formula  space group  system  functional  work function [eV]
As$_{3}$Ag  P6$_{3}$/mmc  (20$\bar{2}$1) slab  ML-r2SCAN  4.7